Surrogate-model predictions

formula	symmetry	case	functional	remark	result
monoclinic HfO2	-	complex formed by La on the Hf site and Na on the Hf site (La_Hf–Na_Hf)	surrogate HSE06	-	binding energy (positive if they attract) (Fermi level at the host's own trapped hole's level) 0.46 eV
4H-SiC	P6_3mc, no. 186	Mo_i migration, +2 charge state	ML-estimated HSE06	-	migration barrier 3.17 eV
bixbyite In2O3	Ia-3, no. 206	O-vacancy-assisted migration of O-site C, +2 charge state	ML-estimated r²SCAN	-	migration barrier 1.79 eV
c-Si	-	complex formed by substitutional As and Na in an interstitial position (As_Si–Na_i)	surrogate HSE06	shallow levels aren't counted	transition level above valence band (+2/0) 0.87 eV
low quartz (SiO2)	-	complex formed by B on the Si site and Br on the O site (B_Si–Br_O)	ML-predicted HSE06	-	binding energy (positive if they attract) (Fermi level at the valence band's top) 1.21 eV
α-Al2O3	R-3c	Ca on Al's site next to Fe on Al's site	surrogate HSE06	-	binding energy (positive if they attract) (between neutral defects) 1.01 eV
β-Ga2O3	-	complex formed by Hf on the Ga site and Cl in an interstitial position (Hf_Ga–Cl_i)	surrogate HSE06	shallow levels aren't counted	transition level above valence band (+2/+1) 2.28 eV
garnet Al5Y3O12	Ia-3d, no. 230	W_i migration, +1 charge state	ML-predicted r²SCAN	-	migration barrier 1.2 eV
hexagonal GaN	-	complex formed by Sr on the Ga site and Y on the Ga site (Sr_Ga–Y_Ga)	surrogate HSE06	shallow levels aren't counted	transition level above valence band (0/-1) 0.71 eV
cubic InP	F-43m, no. 216	complex formed by As on the In site and Zn on the In site (As_In–Zn_In)	ML-predicted HSE06	-	binding energy (positive if they attract) (As_In(+2) + Zn_In(-1) → As_In–Zn_In(+1)) 0.59 eV
cubic ZnS	-	complex formed by Cl on the S site and Ga on the Zn site (Cl_S–Ga_Zn)	ML-predicted HSE06	-	binding energy (positive if they attract) (between neutral defects) 1.4 eV
rutile SnO2	P4_2/mnm, no. 136	complex formed by Si on the Sn site and an O vacancy (Si_Sn–V_O)	ML-HSE06	-	binding energy (positive if they attract) (Si_Sn(0) + v_O(+1) → Si_Sn–v_O(+1)) 0.46 eV
hexagonal La2O3	P-3m1, no. 164	complex formed by Ga on the O site and Si on the La site (Ga_O–Si_La)	surrogate HSE06	shallow levels aren't counted	transition level above valence band (-2/-3) 5.07 eV
wurtzite AlN	P6_3mc, no. 186	As_i migration, +3 charge state	ML-r²SCAN	-	migration barrier 1.59 eV
2H-WS2	-	complex formed by Fe on the W site and Ga on the W site (Fe_W–Ga_W)	ML-estimated HSE06	shallow levels aren't counted	transition level below conduction band (-2/-3) 0.33 eV
2H-MoS2	P6_3/mmc, no. 194	complex formed by Na on the Mo site and Sb on the Mo site (Na_Mo–Sb_Mo)	surrogate HSE06	shallow levels aren't counted	transition level above valence band (-2/-3) 1.12 eV
h-BN	P63/mmc	S on N's site next to interstitial Co	ML-predicted HSE06	-	binding energy (positive if they attract) (S_N(+1) + Co_i(+1) → S_N–Co_i(+2)) -1.3 eV
wurtzite ZnO	-	complex formed by Ge on the Zn site and vanadium in an interstitial position	ML-HSE06	-	binding energy (positive if they attract) (Ge_Zn(+2) + vanadium_i(+2) → Ge_Zn–vanadium_i(+4)) -1.54 eV
ordered Hf0.5Zr0.5O2	Pc, no. 7	complex formed by Ca on the Zr site and Mn in an interstitial position (Ca_Zr–Mn_i), chemically ordered alloy	surrogate HSE06	-	binding energy (positive if they attract) (Fermi level at the host's own trapped hole's level) 1.08 eV
beta-Si3N4	-	complex formed by Ti on the Si site and Ti on the Si site (Ti_Si–Ti_Si)	ML-HSE06	-	binding energy (positive if they attract) (Ti_Si(0) + Ti_Si(0) → Ti_Si–Ti_Si(0)) 0.09 eV
HfSiO4	I41/amd	Ta on Hf's site next to interstitial F	ML-estimated HSE06	-	binding energy (positive if they attract) (Fermi level at the valence band's top) -0.52 eV
baddeleyite (ZrO2)	-	complex formed by Nb on the Zr site and K in an interstitial position (Nb_Zr–K_i)	ML-HSE06	-	binding energy (positive if they attract) (between neutral defects) 1.19 eV
diamond-cubic Ge	-	complex formed by the Ge self-interstitial and H in an interstitial position (Ge_i–H_i)	estimated HSE06	-	binding energy (positive if they attract) (Ge_i(0) + H_i(+1) → Ge_i–H_i(+1)) 1.97 eV
B1 MgO	-	complex formed by La on the Mg site and Re on the Mg site (La_Mg–Re_Mg)	ML-predicted HSE06	-	binding energy (positive if they attract) (La_Mg(+1) + Re_Mg(+2) → La_Mg–Re_Mg(+3)) -0.72 eV
gallium monoarsenide	-	As vacancy complexed with a Br-on-As substitution	ML-HSE06	-	binding energy (positive if they attract) (Br_As(+2) + v_As(-1) → Br_As–v_As(+1)) 1.02 eV
3C-GaP	-	complex formed by Li on the Ga site and H in an interstitial position (Li_Ga–H_i)	ML-HSE06	shallow levels aren't counted	transition level above valence band (0/-1) 0.15 eV
CoSi2	Fm-3m	O migration by the vacancy mechanism, fluorite-type, on Si's site, paired with a vacancy of Si	estimated r²SCAN	-	migration barrier 1.92 eV
zinc blende CdTe	F-43m, no. 216	complex formed by I on the Te site and Li in an interstitial position (I_Te–Li_i)	ML-predicted HSE06	-	binding energy (positive if they attract) (Fermi level at the conduction band's bottom) -0.14 eV
rutile TiO2	P4_2/mnm, no. 136	complex formed by Ga on the Ti site and Lu on the Ti site (Ga_Ti–Lu_Ti)	ML-predicted HSE06	-	binding energy (positive if they attract) (Ga_Ti(-1) + Lu_Ti(-1) → Ga_Ti–Lu_Ti(-2)) -0.01 eV